Machine-learning estimates, not calculations

Formula  Space group  System  Method  Result
InGaZnO4  P2/m  Be on Zn's site next to Na on In's site, an ordered alloy  ML-HSE  binding energy for (Be$_\text{Zn}$–Na$_\text{In}$)$^{×}$ formed from Be$_\text{Zn}^{×}$ + Na$_\text{In}^{×}$ (positive = bound) 0.46 eV
Si-I  -  Pd–Pd complex (Pd$_\text{Si}$–Pd$_\text{Si}$)  ML-HSE  binding energy for neutral pair from neutral constituents (positive = bound) 1.27 eV
α-OSn  P4/nmm  Na–C complex (Na$_\text{Sn}$–C$_\text{O}$)  ML-predicted HSE  binding energy for (C$_\text{O}$–Na$_\text{Sn}$)$^{••••}$ formed from C$_\text{O}^{••••}$ + Na$_\text{Sn}$′ + h⁺ (positive = bound) 2 eV
alpha-Al$_{2}$O$_{3}$  -  Fe–Mg complex (Fe$_\text{i}$–Mg$_\text{Al}$)  surrogate HSE  binding energy for neutral pair from neutral constituents (positive = bound) 5.02 eV
m-HfO$_{2}$  -  N–Cd complex (N$_\text{i}$–Cd$_\text{Hf}$)  estimated HSE  binding energy for (Cd$_\text{Hf}$–N$_\text{i}$)′′′′′ formed from Cd$_\text{Hf}$′′ + N$_\text{i}$′′′ (positive = bound) -0.95 eV
ordered Hf$_{0.5}$Zr$_{0.5}$O$_{2}$  Pc  Lu–B complex (Lu$_\text{Hf}$–B$_\text{Zr}$), atomically ordered alloy  ML-estimated HSE  binding energy for E$_{F}$ at midgap (positive = bound) 0.15 eV
O$_{4}$SiZr  I4$_{1}$/amd  P–Be complex (P$_\text{Si}$–Be$_\text{Zr}$)  ML-HSE  binding energy for (Be$_\text{Zr}$–P$_\text{Si}$)′ formed from Be$_\text{Zr}$′′ + P$_\text{Si}^{•}$ (positive = bound) 1.02 eV
4H-SiC  P63mc  Be on C's site next to interstitial N  ML-estimated HSE  binding energy for (Be$_\text{C}$–N$_\text{i}$)′′ formed from Be$_\text{C}$′′ + N$_\text{i}^{×}$ (positive = bound) 0.63 eV